Within ML-r²SCAN, La4Rh7As6 (Im-3m) is found to have a reflectance trough wavelength of 476 nm.
amorphous Sn69In22Hf6Zr3 oxide was studied in ML-r2SCAN with HSE06's shift (remark: a learned potential made the glass; this method failed a lab check), where its refractive index at a wavelength of 633 nm equals 2.082.
Within ML-r2SCAN+rVV10 shifted to the HSE06 gap, Cs3PbCl7 (No. 127) is found to have a long-wavelength limit of the optical refractive index n∞ of 1.80.
Within ML-r2SCAN+rVV10 and HSE06, VC10Gd2H8F3 (No. 23) is found to have an elastic tensor component C13 of 31 GPa.
CsTaTcP5 (No. 74) was studied in ML-r2SCAN+rVV10 shifted to the HSE06 gap, where its direct optical absorption coefficient α at λ = 589 nm equals 18.3 per μm.
ErLaAg2Ge2 (No. 156) was studied in ML-r²SCAN, where its elastic tensor component C13 equals 51 GPa.
Within ML-r²SCAN, Ca5Si3AgSn (Imm2) is found to have a bulk modulus of 46 GPa.
Cu2RhMg (No. 51) was studied in ML-r²SCAN, where its interband imaginary permittivity ε″ at 1.25 eV equals 27.0.
Within ML-r²SCAN, Si3B16Ir5Rh15Au (No. 87) is found to have an absorption cross section per particle volume (C_abs/V) for a small sphere immersed in water, 400 to 700 nm of 12.4 μm²/μm³.
Sc2AmO4I (No. 107) was studied in ML-r2SCAN shifted to the HSE06 gap, where its direct optical absorption coefficient α at λ = 589 nm equals 0.0 per μm.
Ca3Pt3Ge7 (No. 38) was studied in ML-r²SCAN, where its (ρλ)_max (worst transport axis) equals 40.7 ×10⁻¹⁶ Ω m².
the InAsP (P content 56.25%)/In0.8125Ga0.1875As0.375P0.625 heterojunction, pseudomorphic on GaSb(110) was studied in ML-HSE06 + SOC, where its predicted bandgap of InAs0.4375P0.5625 equals 0.547 eV.
Within ML-r²SCAN, NiPt4Sn5 (P4/mmm) is found to have a P-wave velocity VP of 3.98 km s⁻¹.
Within ML-r²SCAN, BaCa2In2P2 (No. 166) is found to have a cohesive energy (E_coh) of 3.46 eV atom⁻¹.
Within ML-r²SCAN, Sr5ZnIr8Pd (No. 189) is found to have an elastic tensor component C13 of 70 GPa.
Co2Pd (No. 63) was studied in ML-r²SCAN, where its degree of spin polarization of the current equals 62 %.
Ni2VRe2AsO14 (No. 163) was studied in ML-r2SCAN+U, where its elastic tensor component C44 equals 37.3 GPa.
Within ML-HSE, Rb2CrS3 (No. 15) is found to have a predicted direct gap Eg^dir of 1.37 eV.
HfNbS4 (No. 160) was studied in ML-r2SCAN+rVV10, where its shear sound velocity equals 2.25 km s⁻¹.
RbLa15Ge6Te12 (No. 162) was studied in ML-r²SCAN, where its free-carrier plasma energy without interband screening equals 1.30 eV.
Within ML-r2SCAN+rVV10, Fm-3m Th(111) on P4/mmm MnPt(101) is found to have a shortest interatomic distance across the interface of 2.83 Å.
Within ML-r²SCAN, LaZrSbO6 (No. 163) is found to have an ab-plane effective electron mass of 0.79 m₀.
MgAg3Si4 (No. 71) was studied in ML-r²SCAN, where its bulk modulus equals 84 GPa.
Within ML-r²SCAN, TiW2O8 (Pmn21) is found to have a real part of the refractive index of 2.13.
HgZnTeS (No. 9) was studied in ML-r2SCAN+rVV10, where its cohesive energy (E_coh) equals 2.46 eV atom⁻¹.
In6Bi2Te9Se3 (R3m) was studied in ML-r2SCAN+rVV10, where its net magnetic moment μ equals 0.000 μB per atom.
PbGeS2 (No. 26) was studied in ML-DD-r2SCANH, where its difference between the lowest direct and fundamental band gaps (E_dir − Eg) in DD-r2SCANH equals 0.395 eV.
I4_1/amd Mo2N(001) on P6_3/m V3Se4(10-10) was studied in ML-r2SCAN+rVV10, where its shortest interatomic distance across the interface equals 2.18 Å.
YGaSn2 (P4/mmm) was studied in ML-r²SCAN, where its elastic anisotropy (universal index) equals 0.32.
Within ML-r2SCAN+rVV10 with HSE06 band edges, Al on Be's site in BeIn4P4Se (R3m) (in the growth that favours it most) (remark: further charges may be stable) is found to have an energy of formation for net charge +1 with the electron chemical potential at the VBM of -1.00 eV.
Rb2Se3 (No. 36) was studied in ML-r2SCAN+rVV10 and r2SCAN, where its maximum e31,f of a clamped film equals 0.198 C/m2.
Se4RhPt2 (No. 166) was studied in ML-r²SCAN, where its R at λ = 450 nm equals 54.2 %.